Machine-learning estimates, not calculations

* WSe2, F in interstitial configuration [+1], bulk 2H: estimated HSE06 migration barrier 1.73 eV
* HfZrO4 (space group Pc), complex of zinc at a zirconium site and an iron atom at an interstitial site, an ordered alloy: ML-HSE06 (remark: shallow levels aren't counted) ε(0/-1) referenced to the valence band edge 3.07 eV
* wurtzite ZnO (space group P63mc), Zr substituting for Zn beside Zr at a Zn site: estimated HSE06 binding energy associated with Zr_Zn(+2) + Zr_Zn(+2) → Zr_Zn–Zr_Zn(+4) -1.62 eV
* bulk 2H-WS2, Li_W substitution next to W in place of one S atom: ML-estimated HSE06 binding energy (positive if they attract) (Li_W(0) + W_S(0) + h⁺ → Li_W–W_S(+1)) 1.27 eV